Estimates, from a fitted model

# ML-estimated bandgap [eV]; ML-estimated static dielectric constant; ML-estimated formation enthalpy [eV/at.]; ML-estimated atomic volume [Å³]; ML-estimated heat conductivity [W/(m K)]
CuSiBaS3: 2.9, 10, -1.3, 23, 1.0
Co0.97Ni0.03SbS: 0.46, 28, -0.43, 17.0, 6.6
KYMo2O8: 3.8, 10, -2.5, 14.6, 3.1
Ba4Y2In4Te11Se2: 1.4, 14, -1.3, 35, 0.51
CdInGaTe4: 1.5, 12, -0.45, 33, 1.3
Cu2SnPdO4 (I-42m, tetragonal): 1.2, 10, -1.0, 12.9, 4.6
Na2TeSeO6 (P213, cubic): 4.0, 7.9, -1.5, 13.8, 1.5
Li0.9Rb0.1ClC4Se4: 2.3, 6.6, 0.10, 22, 1.6
Al0.41In1.59Se3: 2.0, 12, -0.75, 28, 0.8
AlAs0.81Sb0.19: 1.8, 11, -0.52, 24, 21
In4Fe2Si3Ag4S16: 2.1, 10, -0.65, 22, 0.8
SrHgGeS4: 3.0, 13, -1.0, 25, 0.76
Cs2BaNb2Se11: 1.5, 11, -1.0, 31, 0.52
Al0.9Ga0.1As0.57Sb0.43: 1.6, 12, -0.42, 25, 10
C2/m Pb1.92Ca0.08Ti4O9F2: 3.1, 63, -2.9, 12.4, 1.7
CaZnTeO: 2.8, 13, -1.8, 21, 2.4
Zn0.9Al0.1S: 3.6, 9, -1.1, 19.8, 6.4
Li0.47Cu1.53ZnSnS4 (I-4, tetragonal): 1.6, 10, -0.70, 20, 2.5
Zn0.4Co0.6Sb2Br2O3: 2.5, 14, -1.2, 21, 1.2
Sr0.9Ba0.1Te: 3.4, 10, -2.0, 37, 3.1
Sr2BNbS6: 2.0, 16, -1.5, 22, 0.9
Ama2 EuZnGeSe4: 2.1, 11, -1.1, 26, 1.1
In0.37Ga0.63N: 2.1, 11, -0.46, 12.8, 34
TbV0.85Cr0.15O4: 3.1, 11, -3.1, 13.6, 6.0
ZnH7C4I3O7: 3.5, 4.7, -0.78, 15.1, 1.3
Pr4ZnRePO9: 2.7, 16, -3.1, 14.4, 1.5
Cd0.5Zn0.5S0.3Se0.7: 2.3, 9, -0.8, 24, 3.2
Ag2Ge0.21Si0.79S3: 2.5, 9, -0.46, 21, 0.24
MgGa0.6Al0.4O4B: 6.7, 9, -2.9, 9.1, 5.8
Al0.24Ag1.76S2.3: 1.5, 11, -0.28, 21, 0.55
KYSe2: 3.3, 11, -2.0, 29, 3.2
Eu2Zr2Se2O5: 1.8, 21, -3.2, 16.5, 3.2